HgGe4O9 [P321] / ML-r2SCAN / direction-averaged coefficient of linear thermal expansion (CLTE) at 300 K: 5.1 ×10⁻⁶ K⁻¹
Ta₂N(101̄0) [P3̄1m]/V₃B₂(201) [P4/mbm] stack / ML-r²SCAN+rVV10 (remark: this method failed a lab check) / interfacial work of separation: 4.80 J m-2
Ir(001) on SnO2-ended BaSnO3(001) (cubic perovskite structure) / ML-r²SCAN+rVV10 with HSE06 band edges / Schottky barrier Φ_n: 0.39 eV
Ti6ZnGe2 [P-62m], (11-20) surface / an ML model of the study of adsorption in HSE06 (starting from r²SCAN's structures) / nitrogen adsorption energy calculated with the HSE06 hybrid functional: -3.28 eV
CoSi₄ [P3₁21, no. 152], (101̄2) facet / ML-r2SCAN / surface energy per unit area: 1.34 J m-2
Al–Ni–C glass (25 at.% Al, 15 at.% Ni and 60 at.% C) / ML-r2SCAN (remark: a learned potential made the glass) / formation energy: 0.20 eV atom⁻¹
Zr₆Ta₃Cu₈W₈ [Pmmn, no. 59] / ML-r2SCAN / unscreened plasma frequency: 2.88 eV
Zn₀.₅₄W₀.₂₄Mg₀.₂₂Ox glass / ML-r²SCAN+rVV10 (remark: a learned potential made the glass) / modulus of elasticity: 74 GPa
PdTi₄N₃ [P6₃/mmc, no. 194] / ML-r2SCAN / unscreened plasma frequency: 3.52 eV
Mo₃CrC₃ [P6₃/mmc, no. 194], (0001) facet / ML-r2SCAN / r2SCAN-calculated chlorine adsorption energy ΔE_Cl: -2.08 eV
CaGa₂Mg₄ [Cmmm, no. 65] / ML-r2SCAN / K_0: 43.8 GPa
ZrTi₂O₆ [P4₂/mnm, no. 136] / ML-r²SCAN+U / K_0: 223 GPa
Sn₀.₀₆₂₅Si₀.₉₃₇₅–Mg₀.₆₈₇₅Hg₀.₃₁₂₅S heterointerface (substrate: Ge₀.₉Sn₀.₁(001)) / ML-HSE06 + spin-orbit coupling (remark: this method failed a lab check) / valence band offset of Si₀.₉₃₇₅Sn₀.₀₆₂₅ with respect to Hg₀.₃₁₂₅Mg₀.₆₈₇₅S: 1.55 eV
Al₉Ge₄Pt₃C₂ [P1̄, no. 2], (010) facet / ML-r2SCAN / E_vac − E_F: 4.55 eV
RuSi(110) [P2₁3]/MgBr₂(0001) [P3̄m1] stack / ML-r²SCAN+rVV10 (remark: this method failed a lab check) / interfacial work of separation: 0.24 J m-2
BaSrAlNbO₆ [F4̄3m, no. 216], fluorine interstitial (Fᵢ) / an ML model of the study of a defect (r²SCAN, against HSE06's band edges) (remark: further charges may be stable) / defect formation energy for a midgap Fermi level, minimized over the allowed atomic chemical potentials: 4.00 eV